Calculated results with some random noise added

| compound | space group | case | theory | remark | result |
|---|---|---|---|---|---|
| monoclinic HfO₂ | P2₁/c | Y_Hf–W_Hf center | approximate hybrid DFT (HSE06) | - | (-1/0) acceptor level above the valence band 3.89 eV |
| monoclinic ZrO₂ | - | Sr_Zr–Ge_Zr center | approximate hybrid DFT (HSE06) | the host may rearrange around Ge_Zr–Sr_Zr(0); the host may rearrange around Sr_Zr(0) | E_bind (Ge_Zr⁰ + Sr_Zr⁰ ⇌ (Ge_Zr–Sr_Zr)⁰, energy released on pairing) 1.94 eV |
| monoclinic Ga₂O₃ | - | Gaᵢ–Zn_Ga center | approximate hybrid DFT (HSE06) | - | E_bind (neutral pair from neutral constituents, energy released on pairing) 3.67 eV |
| ordered Hf₀.₅Zr₀.₅O₂ | Pc | V_O–F_O center, ordered mixed crystal | approximate hybrid DFT (HSE06) | - | E_bind (F_O⁺¹ + V_O⁺¹ ⇌ (F_O–V_O)⁺², energy released on pairing) -0.06 eV |